Values estimated by a neural network (not first-principles results):

ML-r2SCAN run on RaCu3GeAuF14 [P21] finished: effective mass (holes) = 23.1 m_0
ML-PBE0 run on HgO2 [I4/mmm] finished: high-frequency relative permittivity = 4.24
ML-r²SCAN with HSE06 band edges run on diamond(111) with a Pd3P overlayer (remark: this method failed a lab check) finished: electron injection barrier = 4.19 eV
ML-HSE06 run on Mg2VPd9 [P4/mmm] finished: predicted Eg = 0.00 eV
ML-HSE06 run on AgAl5Se8 [F-43m], Mn on Al's site (remark: further charges may be stable) finished: charge-state transition level (0/1+) referenced to the VBM = 0.07 eV
ML-r²SCAN+rVV10 run on BaO(100) on top of Sc2Si2O7(110) (remark: this method failed a lab check) finished: work of separation (WoS) = 1.04 J m⁻²
ML-r²SCAN+rVV10 with HSE06 band edges run on SrBiO3(010)/KLuS2(10-14) interface finished: VBM of SrBiO3 relative to KLuS2 = -0.10 eV
ML-r²SCAN+rVV10 run on Ta2N(0001) on top of WTe2(001) (remark: this method failed a lab check) finished: work of separation (WoS) = 1.85 J m⁻²
ML-r²SCAN+rVV10 with HSE06 band edges run on CuAu(101) on Al2O3(100) (β-gallia structure) finished: electron injection barrier = 3.12 eV
ML-r2SCAN run on GaRuNb [P63/mmc, No. 194], (10-10) slab finished: WF = 4.63 eV
ML-GW (G0W0 from r²SCAN) run on Zn2As2O7 [Fd-3m, No. 227] finished: predicted Eg = 2.88 eV
ML-HSE06 run on K6Rb5Al2PoP4Au [P-1] finished: predicted Eg = 1.18 eV
ML-r²SCAN+U run on Ti5Y15Ca3Sr9O48 [P1, No. 1] finished: bulk modulus K = 133 GPa
ML-HSE06+SOC run on In0.6875Ga0.3125P/GaAs0.375Sb0.625 interface on InP(001) (remark: this method failed a lab check) finished: VBM of In0.6875Ga0.3125P relative to GaAs0.375Sb0.625 = -0.82 eV
an ML model of the study of adsorption in HSE06 (starting from r²SCAN's structures) run on Ti4CN2 [P2/c, No. 13], (100) slab finished: HSE06 adsorption energy of CH3 = -0.31 eV
ML-r²SCAN+U run on Mg3BaSi6Ge2O16 [P222, No. 16] finished: effective mass (holes) = 4.3 m_0
ML-r²SCAN+rVV10 run on MgO(110) with a Ni(111) overlayer (remark: this method failed a lab check) finished: interfacial cleavage energy = 2.10 J m⁻²
ML-r2SCAN run on GaCuY [C2/m, No. 12], (20-1) slab finished: WF = 2.93 eV
ML-r2SCAN run on Sc4Ti3S12 [C2/c] finished: effective mass (holes) = 0.71 m_0
ML-r2SCAN run on VNi3 on SiGe(001) finished: specific interface energy γi = 0.28 J m⁻²
ML-r²SCAN+rVV10 run on a-H27N11Si62 (2.156 g/cc) (remark: a learned potential made the glass) finished: Young's modulus of elasticity = 87 GPa
ML-r²SCAN+rVV10 run on YPt3(100) on top of MgSe2(100) (remark: this method failed a lab check) finished: work of separation (WoS) = 2.19 J m⁻²
ML-r²SCAN+rVV10 with HSE06 band edges run on P21/c Sr2B2O5(001) on I4/mmm Ba2ZnN2(001) finished: VBM of Sr2B2O5 relative to Ba2ZnN2 = -3.67 eV
ML-r²SCAN with HSE06 band edges run on ZnTe(001) with a ScIr overlayer (remark: this method failed a lab check) finished: electron injection barrier = 1.10 eV
ML-r2SCAN run on Hf2Mn2YLi3Se6 [Cm, No. 8], (20-1) slab finished: E_surf = 0.42 J m⁻²
ML-r2SCAN run on crystalline W3Os on amorphous Al2O3 (remark: a learned potential made the glass) finished: rigid work of separation = 2.48 J m⁻²
ML-r2SCAN run on Ba4Ge7Pt4Rh [Cm, No. 8], (110) slab finished: WF = 2.80 eV
ML-r2SCAN run on Au3SnNi6InSc2 [Amm2, No. 38] finished: bulk modulus K = 148 GPa
ML-r2SCAN run on Rh6MoAu5 [Immm, No. 71] finished: plasma energy = 3.90 eV
ML-r2SCAN run on Fe2ScNa [C2/m, No. 12] finished: predicted Eg = 0.00 eV
ML-r²SCAN+rVV10 run on amorphous Sb28Ge31P8Se33 (remark: a learned potential made the glass) finished: Young's modulus of elasticity = 32.5 GPa
ML-r²SCAN with HSE06 band edges run on Mg3HgS4 [P-43m], V on Mg's site, in the growth that favours it most (remark: further charges may be stable) finished: formation energy with the Fermi level at midgap = 0.85 eV